# Properties predicted by machine learning for materials that may not exist (not simulated directly)

selenium dioxide (SeO2) (space group No. 113), (0 0 1) surface | ML-r²SCAN | ionization energy 7.88 eV